Tl2MnGeSe4 (I-42m, no. 121), fluorine on the selenium site (F(Se)), at the allowed chemical potentials that minimize its formation energy
functional: ML-r2SCAN+rVV10 with HSE06 band edges
remark: further charges may be stable
formation energy with the Fermi level at midgap: 1.02 eV